Ba2Al2Mg (Immm) was studied in ML-DFT-r2SCAN, where its absorption of a small sphere in water (400 to 700 nm) equals 21 μm²/μm³.